Surrogate-model predictions

Compound, Symmetry, Case, Theory, Migration barrier [eV]
Si (silicon), -, "diffusion of the N_Si-v_Si complex, charge state +1", surrogate r²SCAN, 2.18
ZnSe, F-43m, "Ti migration by the interstitial mechanism, zinc-blende, charge +4", estimated r²SCAN, 1.73
WC-type tantalum mononitride, P-6m2, vacancy-mediated vanadium diffusion on the N sublattice, ML-estimated r²SCAN, 4.46
CaF2, Fm-3m, "S migration by the interstitial mechanism, fluorite-type, charge -2", ML-r²SCAN, 1.02
Rh (rhodium metal), -, diffusion of the As_Rh-v_Rh complex, ML-estimated r²SCAN, 1.41
rutile titania, P4_2/mnm, "migration of the Re interstitial, charge state +2", ML-estimated r²SCAN, 2.16
garnet Y3Al5O12, Ia-3d, "migration of the Pd interstitial, charge state +1", estimated HSE06, 0.55
3C-silicon carbide, F-43m, "diffusion of the Nb_Si-v_Si complex, charge state -2", surrogate r²SCAN, 3.74
GaSb (gallium antimonide), -, "migration of the I interstitial, charge state +1", ML-r²SCAN, 1.04
Au (gold), -, diffusion of the Re_Au-v_Au complex, ML-predicted r²SCAN, 1.41
TiN (titanium mononitride), -, diffusion of the Cl_Ti-v_Ti complex, surrogate r²SCAN, 4.01
AlN (aluminum nitride), -, "migration of the Fe interstitial, charge state +1", estimated r²SCAN, 1.2